Estimates for ideal, clean interfaces

Formula & Theory & Work of separation W_sep [J/m^2] \\
\hline
half-Heusler TaRuSb(110)/cubic GaN(110) interface & ML-estimated r²SCAN+rVV10 & 2.56 \\